{"formula": "hexagonal Sc6NiSn2", "sg": "P-62m, no. 189", "xc": "ML-r²SCAN", "daylight through a 10 nm film [%]": 33.8}
{"formula": "tetragonal YCaIn2", "sg": "P4mm, no. 99", "xc": "ML-r²SCAN", "daylight through a 10 nm film [%]": 22.5}
{"formula": "monoclinic La2Y4Sc8Ni4Sb9Pd3", "sg": "Pc, no. 7", "xc": "ML-r²SCAN", "daylight through a 10 nm film [%]": 29.3}
{"formula": "tetragonal Ca2Pd4AuZn3", "sg": "P-4m2, no. 115", "xc": "ML-r²SCAN", "daylight through a 10 nm film [%]": 34.0}
{"formula": "La4EuCr8As6Au4", "sg": "P-4m2", "xc": "ML-r²SCAN", "daylight through a 10 nm film [%]": 30.3}
{"formula": "hexagonal Ni2RhPdP2", "sg": "P-6m2, no. 187", "xc": "ML-r²SCAN", "daylight through a 10 nm film [%]": 26.8}
{"formula": "rhombohedral Ca2IrZn3", "sg": "R-3m, no. 166", "xc": "ML-r²SCAN", "daylight through a 10 nm film [%]": 29.6}
{"formula": "tetragonal Ba5Ga4Al", "sg": "P4/mmm, no. 123", "xc": "ML-r²SCAN", "daylight through a 10 nm film [%]": 34.1}
{"formula": "tetragonal La2MgRu4Ge3", "sg": "P-4m2, no. 115", "xc": "ML-r²SCAN", "daylight through a 10 nm film [%]": 22.5}
{"formula": "tetragonal ScPd9Rh2", "sg": "P4/mmm, no. 123", "xc": "ML-r²SCAN", "daylight through a 10 nm film [%]": 19.7}
{"formula": "tetragonal Ca2Pt4Pb3Bi", "sg": "P-4m2, no. 115", "xc": "ML-r²SCAN", "daylight through a 10 nm film [%]": 35.4}
{"formula": "ScAg2Bi3", "sg": "I4/mmm", "xc": "ML-r²SCAN", "daylight through a 10 nm film [%]": 19.8}
{"formula": "trigonal Ba2Sr7", "sg": "P-31m, no. 162", "xc": "ML-r²SCAN", "daylight through a 10 nm film [%]": 60.2}
{"formula": "LaPdCuSi2", "sg": "I-4m2", "xc": "ML-r²SCAN", "daylight through a 10 nm film [%]": 35.2}
{"formula": "cubic Hf4Sc3AgPt4Rh4", "sg": "Im-3m, no. 229", "xc": "ML-r²SCAN", "daylight through a 10 nm film [%]": 41.9}
{"formula": "rhombohedral SrHf3ScIrO4", "sg": "R3m, no. 160", "xc": "ML-r²SCAN", "daylight through a 10 nm film [%]": 42.8}